At the ML-r²SCAN+rVV10 level, a-HfBaO<sub>x</sub> (Hf:Ba = 82:18) (remark: a learned potential made the glass) shows a ρ of 8.47 g cm⁻³.